ML-r²SCAN+rVV10 predicts that Be and Mg on each other's sites in MgBeSe2 [R3m] (charge: 0) has an energy to exchange two nearby atoms of -0.33 eV.
ML-r²SCAN+U gives the magnesium–iron anti-site defect pair in Mg7Fe2O9 [Fm-3m, #225] (charge: 0) an energy to exchange two nearby atoms of 0.01 eV.
ML-r2SCAN gives the zinc–zirconium anti-site defect pair in Zr4Zn3NiS3O9 [Pnma, #62] (charge: 0) an energy to exchange two nearby atoms of 1.90 eV.
ML-r2SCAN predicts that the iron–cerium anti-site defect pair in Fe12CeO20 [I23, #197] (charge: 0) has an energy to exchange two nearby atoms of 2.48 eV.
ML-r2SCAN gives Rh and Sc on each other's sites in ScRhO3 [Pnma] (charge: 0) an energy to exchange two nearby atoms of 2.03 eV.
ML-r2SCAN gives the bismuth–zinc anti-site defect pair in Zn8Bi4Pd3Pt [P-6m2, #187] (charge: 0) an energy to exchange two nearby atoms of 0.74 eV.
ML-r2SCAN predicts that Nb and C on each other's sites in Nb17Co2B8C6 [P4/mmm] (charge: 0) has an energy to exchange two nearby atoms of 6.26 eV.
ML-r2SCAN predicts that Ir and Mn on each other's sites in Mg8IrMn7O24 [I4mm] (charge: 0) has an energy to exchange two nearby atoms of -0.13 eV.
ML-r2SCAN predicts that the tungsten–yttrium anti-site defect pair in YW2 [P6_3/mmc, #194] (charge: 0) has an energy to exchange two nearby atoms of 3.31 eV.
ML-r2SCAN predicts that the aluminum–oxygen anti-site defect pair in ordered Ga0.25Al1.75O3 [R-3, #148] (charge: 0) has an energy to exchange two nearby atoms of 12.73 eV.
ML-r2SCAN gives the indium–yttrium anti-site defect pair in CaY2In [P4/mmm, #123] (charge: 0) an energy to exchange two nearby atoms of 1.38 eV.
ML-r2SCAN gives the silicon–aluminum anti-site defect pair in Al3Si [Cmcm, #63] (charge: 0) an energy to exchange two nearby atoms of 0.47 eV.